# Neural-network predictions for materials that may not exist

According to ML-r2SCAN, Y4AsBiS2 in P2/m has a resistivity–mean free path product along the best axis of 19.6 ×10⁻¹⁶ Ω m². At the ML-r2SCAN+rVV10 shifted to the HSE06 gap level, KAcMgBr6 in P-31c shows a direct absorption edge (α = 10 μm⁻¹) of 6.13 eV. At the ML-r2SCAN level, Al2Mg2Hf3 in Cmmm shows a reflectivity for light of wavelength 633 nm of 62.1 %. According to ML-r2SCAN, Ga3Cu2As3O14 in R-3m has a magnetic polarization J of 0.019 T.